crystal & symmetry & functional & SOC-induced valence-band spin splitting [meV] \\
\hline
KAcSeO & No. 160 & ML-r2SCAN + SOC & 4.53 \\